At the ML-DFT (r2SCAN) level, amorphous Si40Y36Ti19B5 oxide (remark: a learned potential made the glass) shows a static dielectric constant of 12.
At the ML-r²SCAN+rVV10 with HSE06 band edges level, monolayer MoS2 in contact with Cu3Au (111) (remark: this method failed a lab check) shows an electron barrier of 0.5 eV.
At the ML-r²SCAN+rVV10 level, Sn7H11MnN5O7 [P-1, triclinic] shows a formation energy of -0.8 eV per atom.
At the ML-DFT (r2SCAN) level, VGaB (0001) [P-3m1, trigonal] shows a work function of 4.3 eV.